crystal & space group & method & conduction-band effective mass along c [m0] \\
\hline
BaCa2Se3 & Immm & ML-r2SCAN+rVV10 & 0.49 \\
Be3BN3 & R3m & ML-r2SCAN meta-GGA & 0.62 \\
LiRb2MgBr5 & P-3m1 & ML-r2SCAN+rVV10 & 0.38 \\
Sr3BCNCl2 & C2 & ML-r2SCAN meta-GGA & 0.56 \\
Ca2SbI & R-3m & ML-r2SCAN+rVV10 & 0.43 \\
Sr2PdCrO6 & P-3m1 & ML-r2SCAN meta-GGA & 4.9 \\
RbAg(NO3)2 & C2/m & ML-r2SCAN meta-GGA & 4.5 \\
C8H8ClN3S & P-1 & ML-r2SCAN+rVV10 & 3.8 \\
LiTlMnBr4 & I-4 & ML-r2SCAN+U+rVV10 & 5.3 \\
K2Pt3S4 & Fmmm & ML-r2SCAN+rVV10 & 1.00 \\
C10H11Br3O2S & P21 & ML-r2SCAN+rVV10 & 4.6 \\
La3AuGeS7 & P63 & ML-r2SCAN meta-GGA & 0.74 \\